Approximate values from a learned model for known or invented materials (not simulated directly):

ML-r²SCAN+rVV10 gives the (0001) facet of trigonal titanium thallium vanadium carbide Ti4Tl6V8C9 [#164] a surface formation energy of 0.44 J m-2.